Estimates for ideal, clean interfaces

Im-3m Li(100) on Pnma Cr3C2(001) / estimated r2SCAN+rVV10 / separation work: 2 J/m²
V2AlC(0001)/RbCl(100) interface / estimated r2SCAN+rVV10 (remark: this method failed a lab check: work of separation) / separation work: 0.5 J/m²
Im-3m Li(111) on Fm-3m Rh(111) / estimated r2SCAN+rVV10 / separation work: 2.8 J/m²
MnIr(110)/AlAs(110) interface / estimated r2SCAN+rVV10 (remark: this method failed a lab check: work of separation) / separation work: 2.5 J/m²
PdHg(110)/CrB(021) interface / estimated r2SCAN+rVV10 / separation work: 3.1 J/m²
Ir(110)/Y2BiO2(103) interface / estimated r2SCAN+rVV10 / separation work: 2.7 J/m²
ErMg(110)/CaHCl(001) interface / estimated r2SCAN+rVV10 (remark: this method failed a lab check: work of separation) / separation work: 0.4 J/m²
Mg(0001)/ZnGeN2(100) interface / estimated r2SCAN+rVV10 (remark: this method failed a lab check: work of separation) / separation work: 2.1 J/m²
C2/m Ti8Se3(001) on P4/mmm NbIr(101) / estimated r2SCAN+rVV10 / separation work: 3.6 J/m²
WC(11-20)/SiO2(001) [I-42d] interface / estimated r2SCAN+rVV10 (remark: this method failed a lab check: work of separation) / separation work: 2.4 J/m²
P63/mmc Lu(0001) on Immm Ti3B4(001) / estimated r2SCAN+rVV10 / separation work: 2.9 J/m²
interface between RuAl(110) and Ta-terminated tungsten carbide-structured TaN(0001) / estimated r2SCAN+rVV10 (remark: this method has passed no lab check, and failed one on pairs that react) / ideal work of separation (W_sep): 5.6 J/m²
NiTe2(0001)/Na3As(10-10) interface / estimated r2SCAN+rVV10 (remark: this method failed a lab check: work of separation) / separation work: 0.5 J/m²
Be(0001)/YSi(111) interface / estimated r2SCAN+rVV10 / separation work: 2.2 J/m²
NbGe2(0001)/CaO(100) interface / estimated r2SCAN+rVV10 (remark: this method failed a lab check: work of separation) / separation work: 1 J/m²
Pbcn CaB2O4(001) on Pnnm InS(010) / estimated r2SCAN+rVV10 / separation work: 0.5 J/m²
YGe(010)/Os(0001) interface / estimated r2SCAN+rVV10 / separation work: 3.6 J/m²
β-Co(110)/Zr(10-11) interface / estimated r2SCAN+rVV10 / separation work: 4.5 J/m²
Ga4GeO8(001)/InP(110) interface / estimated r2SCAN+rVV10 / separation work: 0.7 J/m²
Na(111)/CuAl(10-1) interface / estimated r2SCAN+rVV10 / separation work: 1.3 J/m²
Pm-3m CoAl(100) on Fm-3m HoS(100) / estimated r2SCAN+rVV10 / separation work: 3.1 J/m²
interface between Cu3Au(111) and C-terminated Ti3AlC(001) / estimated r2SCAN+rVV10 (remark: this method has passed no lab check, and failed one on pairs that react) / ideal work of separation (W_sep): 2.8 J/m²
interface between Sr(111) and BaF2(111) / estimated r2SCAN+rVV10 (remark: this method failed a lab check: a work of adhesion's change between two substrates) / ideal work of separation (W_sep): 0.5 J/m²
MoSi2(101)/Ti(0001) interface / estimated r2SCAN+rVV10 / separation work: 4.5 J/m²
interface between W(110) and VC(001) / estimated r2SCAN+rVV10 (remark: this method has passed no lab check, and failed one on pairs that react) / ideal work of separation (W_sep): 4.3 J/m²
interface between Ca(001) and ZrSi2(001) / estimated r2SCAN+rVV10 (remark: this method has passed no lab check, and failed one on pairs that react) / ideal work of separation (W_sep): 1.6 J/m²
PrOI(001)/SrO(100) interface / estimated r2SCAN+rVV10 / separation work: 0.2 J/m²
Ni(111)/Mo3Si(110) interface / estimated r2SCAN+rVV10 / separation work: 4.2 J/m²
Fm-3m LiI(110) on P-3m1 CaMg2Sb2(0001) / estimated r2SCAN+rVV10 / separation work: 0.4 J/m²
P213 PdGa(110) on I4/mcm Ta5Si3(110) / estimated r2SCAN+rVV10 / separation work: 3.8 J/m²
Ru7B3(0001)/Nb3Au(111) interface / estimated r2SCAN+rVV10 / separation work: 5.9 J/m²
Fm-3m Cu(100) on I4/mmm CaO2(001) / estimated r2SCAN+rVV10 (remark: this method failed a lab check: work of separation) / separation work: 3.2 J/m²